A fitted model's guesses for materials that may not exist (not simulated directly)

crystal; symmetry; theory; refractive index at 589 nm
B2O3; Pnma; an ML model of an independent-particle absorption spectrum (r2SCAN+rVV10, shifted to HSE06's gap); 1.7
FrTlF2; C2/m, no. 12; ML-r2SCAN shifted to the HSE06 gap; 1.8
Al2SeSI2; Pbcn, no. 60; ML-r2SCAN shifted to the HSE06 gap+SOC; 2.2
ThAgPO; P4/nmm; ML-r2SCAN shifted to the HSE06 gap; 4.0
C22H10Ni8PtF8; P-1, no. 2; ML-r2SCAN+rVV10 shifted to the HSE06 gap; 2.5
GaSbVO6; P42nm, no. 102; ML-r2SCAN+U shifted to the HSE06 gap; 2.2
C18H16CoHf6O2S2; P-1; ML-r2SCAN+rVV10 shifted to the HSE06 gap; 2.3
C5H7Cl2NSe2; P21/c; ML-r2SCAN+rVV10 shifted to the HSE06 gap; 2.0